According to ML-r2SCAN+rVV10, MoSi2 (001)/SrCu2O2 (100) (remark: this method failed a lab check) has a work of separation of 1.9 J m-2. According to ML-r2SCAN+rVV10, NbAs2 (001)/SrZn2As2 (10-11) (remark: this method failed a lab check) has a work of separation of 1.4 J m-2. According to ML-r2SCAN+rVV10, Fm-3m Au(111) on P4/nmm BiOCl(001) (remark: this method failed a lab check) has a work of separation of 0.4 J m-2. According to ML-r2SCAN+rVV10, TiSi2 (010) [Cmcm]/CaTa4O11 (11-20) (remark: this method failed a lab check) has a work of separation of 1.7 J m-2. According to ML-r2SCAN+rVV10, BiOBr (001)/Sr2TiO4 (001) (remark: this method failed a lab check) has a work of separation of 0.4 J m-2. According to ML-r2SCAN+rVV10, Be (0001)/YMg5 (11-21) [P6/mmm] (remark: this method failed a lab check) has a work of separation of 2.3 J m-2. At the ML-r2SCAN+rVV10 level, RuAl (110)/PbSe (110) (remark: this method failed a lab check) shows a work of separation of 1.8 J m-2. According to ML-r2SCAN+rVV10, TiAl3 (001)/TlBiTe2 (10-14) (remark: this method failed a lab check) has a work of separation of 1.8 J m-2. According to ML-r2SCAN+rVV10, Gd3NbO7 (010)/BaHI (001) (remark: this method failed a lab check) has a work of separation of 0.5 J m-2. At the ML-r2SCAN+rVV10 level, NaBr (100)/CsO (011) (remark: this method failed a lab check) shows a work of separation of 0.1 J m-2. At the ML-r2SCAN+rVV10 level, MgV2O6 (10-1)/Si (111), lattice match 3 (remark: this method failed a lab check) shows a work of separation of 1.5 J m-2. According to ML-r2SCAN+rVV10, I4/mmm CaO2(001) on P63/mmc Re(10-10), fit 3 (remark: this method failed a lab check) has a work of separation of 5.6 J m-2.